Estimated by a model fitted to DFT

{"formula": "zircon-type HfSiO₄", "case": "Sc substitutional on Hf next to a Zr substitutional on Si", "xc": "surrogate HSE06 hybrid DFT", "complex binding energy (positive = bound) for neutral defects [eV]": 0.36}
{"formula": "diamond-cubic Ge", "sg": "Fd-3m", "case": "P on Ge's site next to interstitial C", "xc": "ML-predicted HSE06 hybrid DFT", "complex binding energy (positive = bound) for Fermi energy at mid-gap [eV]": 0.59}
{"formula": "AlN", "case": "Fe substitutional on Al next to a missing Al atom", "xc": "ML-HSE06 hybrid DFT", "complex binding energy (positive = bound) for Fe(Al)⁰ + v(Al)⁰ → (Fe(Al)-v(Al))⁰ [eV]": 0.27}
{"formula": "3C-SiC", "case": "Sc substitutional on C next to interstitial Mn", "xc": "estimated HSE06 hybrid DFT", "complex binding energy (positive = bound) for Sc(C)⁺ + Mnᵢ⁺ → (Sc(C)-Mnᵢ)²⁺ [eV]": 1.64}
{"formula": "GaN", "case": "B substitutional on Ga next to a B substitutional on Ga", "xc": "estimated HSE06 hybrid DFT", "complex binding energy (positive = bound) for Fermi energy at mid-gap [eV]": -0.05}
{"formula": "beta-Si₃N₄", "case": "K substitutional on Si next to interstitial H", "xc": "estimated HSE06 hybrid DFT", "complex binding energy (positive = bound) for K(Si)²⁻ + Hᵢ⁺ → (K(Si)-Hᵢ)⁻ [eV]": 2.73}
{"formula": "ceria (CeO₂)", "sg": "#225", "case": "B substitutional on Ce next to a Ni substitutional on Ce", "xc": "ML-predicted HSE06 hybrid DFT", "complex binding energy (positive = bound) for B(Ce)²⁺ + Ni(Ce)⁺ → (B(Ce)-Ni(Ce))³⁺ [eV]": 0.63}
{"formula": "β-Ga₂O₃", "case": "Ti substitutional on Ga next to interstitial F", "xc": "ML-estimated HSE06 hybrid DFT", "complex binding energy (positive = bound) for Ti(Ga)⁺ + Fᵢ⁰ → (Ti(Ga)-Fᵢ)⁺ [eV]": 0.25}